Surrogate-model predictions

[estimated HSE06] diamond cubic Si, complex of interstitial Co and interstitial Na (remark: shallow levels aren't counted): charge-state transition level (2+/+) referenced to the VBM = 0.71 eV
[surrogate HSE06] ordered Hf₀.₅Zr₀.₅O₂ in Pc, No. 7, complex of a Ba-for-Hf substitution and a Si-for-O substitution, an ordered alloy (remark: shallow levels aren't counted): charge-state transition level (4+/2+) referenced to the VBM = 2.71 eV
[ML-predicted HSE06] 4H-SiC, complex of a B-for-Si substitution and an Y-for-Si substitution (remark: shallow levels aren't counted): charge-state transition level (0/−) referenced to the VBM = 0.83 eV
[ML-estimated HSE06] zircon-type ZrSiO₄, complex of a La-for-Si substitution and a Si vacancy (remark: shallow levels aren't counted): charge-state transition level (3−/5−) referenced to the VBM = 3.48 eV
[surrogate HSE06] sapphire (Al₂O₃), complex of a Mg-for-Al substitution and a Nb-for-Al substitution (remark: shallow levels aren't counted): charge-state transition level (0/−) referenced to the VBM = 5.53 eV
[ML-HSE06] beta-Si3N4 in P63/m, Ga on N's site next to interstitial O (remark: shallow levels aren't counted): charge-state transition level (4+/3+) referenced to the VBM = 0.19 eV
[ML-estimated HSE06] tetragonal GeO₂, complex of a Sc-for-Ge substitution and a Sc-for-Ge substitution (remark: shallow levels aren't counted): charge-state transition level (+/0) referenced to the VBM = 0.44 eV
[ML-predicted HSE06] zircon-type HfSiO₄, complex of a Sn-for-Si substitution and a Hf vacancy (remark: shallow levels aren't counted): charge-state transition level (2+/+) referenced to the VBM = 0.49 eV
[estimated HSE06] monoclinic HfO2 in P21/c, interstitial Li next to interstitial N (remark: shallow levels aren't counted): charge-state transition level (4+/3+) referenced to the VBM = 0.96 eV
[ML-estimated HSE06] zincblende AlAs in F-43m, No. 216, complex of an Ag-for-Al substitution and a B-for-Al substitution (remark: shallow levels aren't counted): charge-state transition level (−/2−) referenced to the VBM = 1.19 eV
[estimated HSE06] alpha-quartz SiO₂ in P3₂21, No. 154, complex of an Al-for-Si substitution and a Fe-for-Si substitution (remark: shallow levels aren't counted): charge-state transition level (0/−) referenced to the VBM = 2.04 eV
[ML-HSE06] 2H-MoS₂, complex of a P-for-Mo substitution and a Sn-for-Mo substitution (remark: shallow levels aren't counted): charge-state transition level (0/−) referenced to the VBM = 0.05 eV
[ML-predicted HSE06] 2H-WS₂, complex of a C-for-S substitution and interstitial Mn (remark: shallow levels aren't counted): charge-state transition level (+/0) referenced to the VBM = 0.66 eV
[estimated HSE06] bixbyite In2O3 in Ia-3, As on O's site next to Mo on In's site (remark: shallow levels aren't counted): charge-state transition level (4+/2+) referenced to the VBM = 0.69 eV
[ML-HSE06] wurtzite ZnO in P6₃mc, No. 186, complex of a Be-for-Zn substitution and a Mo-for-Zn substitution (remark: shallow levels aren't counted): charge-state transition level (2+/+) referenced to the VBM = 1.88 eV
[ML-predicted HSE06] zinc-blende SiGe in F-43m, interstitial H next to interstitial K, an ordered alloy (remark: shallow levels aren't counted): charge-state transition level (2+/0) referenced to the VBM = 0.08 eV
[ML-estimated HSE06] hexagonal La₂O₃ in P-3m1, No. 164, complex of a C-for-O substitution and a Sr-for-La substitution (remark: shallow levels aren't counted): charge-state transition level (0/−) referenced to the VBM = 3.22 eV
[ML-estimated HSE06] C in Fd-3m, Cl on C's site next to interstitial Be (remark: shallow levels aren't counted): charge-state transition level (3+/2+) referenced to the VBM = 0.78 eV
[ML-predicted HSE06] rhombohedral LaAlO₃ in R-3c, No. 167, complex of a Cu-for-Al substitution and a Li-for-La substitution (remark: shallow levels aren't counted): charge-state transition level (2+/+) referenced to the VBM = 0.11 eV
[ML-predicted HSE06] zincblende GaP in F-43m, No. 216, complex of a Ga vacancy and interstitial O (remark: shallow levels aren't counted): charge-state transition level (2−/3−) referenced to the VBM = 1.46 eV
[ML-estimated HSE06] InGaZnO4 in P2/m, B on Ga's site next to N on O's site, an ordered alloy (remark: shallow levels aren't counted): charge-state transition level (4+/3+) referenced to the VBM = 1.23 eV
[ML-HSE06] wurtzite AlN, complex of a Fe-for-Al substitution and a N interstitial (remark: shallow levels aren't counted): charge-state transition level (0/−) referenced to the VBM = 2.89 eV
[ML-HSE06] diamond-cubic Ge in Fd-3m, No. 227, complex of a Sb substitutional and interstitial Cr (remark: shallow levels aren't counted): charge-state transition level (2+/+) referenced to the VBM = 0.38 eV
[ML-estimated HSE06] zincblende ZnS in F-43m, No. 216, complex of a Si-for-S substitution and a Te-for-S substitution (remark: shallow levels aren't counted): charge-state transition level (2+/0) referenced to the VBM = 0.52 eV
[estimated HSE06] MgO in Fm-3m, F on O's site next to interstitial N (remark: shallow levels aren't counted): charge-state transition level (+/0) referenced to the VBM = 2.33 eV
[surrogate HSE06] CaF₂ in Fm-3m, No. 225, complex of a Zn-for-Ca substitution and a F vacancy (remark: shallow levels aren't counted): charge-state transition level (2+/+) referenced to the VBM = 0.78 eV
[ML-HSE06] β-Ga₂O₃ in C2/m, No. 12, complex of an O vacancy and interstitial Ni (remark: shallow levels aren't counted): charge-state transition level (+/0) referenced to the VBM = 3.33 eV
[estimated HSE06] 2H-WSe₂, complex of a C-for-Se substitution and a Nb-for-W substitution (remark: shallow levels aren't counted): charge-state transition level (−/2−) referenced to the VBM = 1.09 eV
[ML-estimated HSE06] h-BN in P63/mmc, Mn on B's site next to a vacancy of N (remark: shallow levels aren't counted): charge-state transition level (−/2−) referenced to the VBM = 5.35 eV
[ML-predicted HSE06] zincblende InP in F-43m, No. 216, complex of a Sb-for-In substitution and interstitial Mn (remark: shallow levels aren't counted): charge-state transition level (3+/2+) referenced to the VBM = 0.23 eV